Estimated by a model fitted to DFT

| Crystal | Method | Remark | Result |
|---|---|---|---|
| LaMg$_3$(110) (Fm$\bar{3}$m)/Cu$_6$Sn$_5$(001) (C2/c) interface | surrogate r²SCAN+rVV10 | - | interface separation energy 2.1 J/m^2 |
| YMg(110) (Pm$\bar{3}$m)/TiRu(100) (Pm$\bar{3}$m) interface | surrogate r²SCAN+rVV10 | - | interface separation energy 3.9 J/m^2 |
| Pt3Sn(111) on Mo2C(110) (ζ-Fe2N structure) | surrogate r²SCAN+rVV10 | this method has passed no lab check, and failed one on pairs that react | work of interfacial separation per unit area 3.8 J/m^2 |
| ScSi(010) (Cmcm)/Cu$_2$HgGeS$_4$(110) (I$\bar{4}$2m) interface | surrogate r²SCAN+rVV10 | this method failed a lab check: work of separation | interface separation energy 1.9 J/m^2 |